Crystal & Method & Band offset VBM(film) − VBM(substrate) [eV] \\
\hline
zirconium germanate (112) [I4$_1$/a] on strontium titanate (110) [Pm-3m] & ML-r2SCAN+rVV10 with HSE06 band edges & -0.51 \\